Estimates, from a fitted model

For each compound: ML-estimated formation energy [eV/atom]; ML-estimated Debye temperature [kelvin]; ML-estimated incompressibility [GPa]
Ce4Er6S3O12, -3.70 350 126
RbClO2, -0.83 190 18.7
Gd2TlSi2RhO10, -2.70 390 142
Rb2TiOsI6Cl4, -1.09 110 10.7
MgAg2SnO4, -1.55 330 124
Te3O, -0.38 170 24.7
Li2Cr3PO8 (space group P-1), -2.49 630 132
KTcS4, -0.72 190 17.3